# Estimates from a network trained on simulations for materials that may not exist

| compound | symmetry | functional | effective mass (holes) [m₀] |
|---|---|---|---|
| FrAl2AgS4 | Cmcm | ML-r2SCAN+rVV10 | 1.74 |
| KCl | Pm-3m | ML-r2SCAN+rVV10 | 1.62 |
| orthorhombic In2 Se4 Sn1 | Pnma | ML-r2SCAN+rVV10 | 0.79 |
| monoclinic Ca1 Na2 O6 Os1 | P2_1/c | ML-r2SCAN meta-GGA | 7.4 |
| Y6Hf4O17 | P2/c | ML-r2SCAN meta-GGA | 4.6 |
| C28H28Cu2Cl2N6S2 | P-1 | ML-r2SCAN+rVV10 | 17.8 |
| orthorhombic Cu1 Li1 Lu2 Se4 | Pmc2_1 | ML-r2SCAN meta-GGA | 0.82 |
| hexagonal H2 La1 Te2 Y1 | P-6m2 | ML-r2SCAN meta-GGA | 0.45 |